Surrogate-model predictions

ML-predicted r2SCAN+rVV10 gives the CaTe(100)/RbBr(100) interface a work of separation of 0.2 J/m².